Estimates from a network trained on simulations.

ML-r²SCAN+rVV10 run on Si2Sn3Hg6GeAs12 [I-4, No. 82] finished: vibrational free energy (50 K) = 26 meV/atom
ML-r²SCAN run on HfZrGa2GeO9 [P21/m, No. 11] finished: cohesive energy = 6.1 eV/atom
ML-r²SCAN run on Be4VAg3RhPb12 [P4/mmm, No. 123] finished: elastic constant (C33) = 82 GPa
ML-r²SCAN+rVV10 run on Ba2SrCu3Sb6Au3 [R-3m, No. 166] finished: elastic constant (C33) = 91 GPa
ML-r²SCAN run on Y3Mg3IrZn2 [P-62m, No. 189] finished: interband ε2 (1.5 eV) = 19
ML-r²SCAN run on BaRhFeGe2 [I-4m2] finished: reflectance (633 nm) = 48 %
ML-r²SCAN+rVV10 shifted to the HSE06 gap run on C16H22Cl2Br2O6PdS2 [P-1, No. 2] finished: refractive index at 589 nm = 1.8
ML-r²SCAN run on Ti4V3Bi [P4/mmm, No. 123] finished: elastic constant (C13) = 80 GPa
ML-r²SCAN run on gallium tantalate [Pnc2, No. 30] finished: largest harvesting figure = 16.2 GPa
ML-r²SCAN run on Li2Ir2Fe [P-3m1, No. 164] finished: Young's modulus = 167 GPa
ML-r²SCAN run on IrAu5Zn3 [P63/mcm, No. 193] finished: cohesive energy = 3.3 eV/atom
ML-r²SCAN shifted to the HSE06 gap run on Ca2OClF [I-4m2, No. 119] finished: efficiency of an ideal solar cell 0.5 μm thick by direct absorption = 0 %
ML-r²SCAN run on Cd2HfF8 [C2/m, No. 12] finished: longitudinal sound speed = 4.2 km/s
ML-r²SCAN with HSE06 band edges run on CuBSe2 [I-42d, No. 122], magnesium substitutional on copper, at the allowed chemical potentials that minimize its formation energy (remark: further charges may be stable) finished: formation energy with Fermi level at valence band top (charge +1) = 0.8 eV
ML-r²SCAN with HSE06 band edges run on RbGdW2O8 [Pc, No. 7], oxygen interstitial, at the allowed chemical potentials that minimize its formation energy (remark: further charges may be stable) finished: formation energy with Fermi level at valence band top (charge +1) = 0.8 eV
ML-r²SCAN with HSE06 band edges run on interface between Au3Cu and InAlAs2(001) (remark: this method failed a lab check) finished: hole barrier = 0.6 eV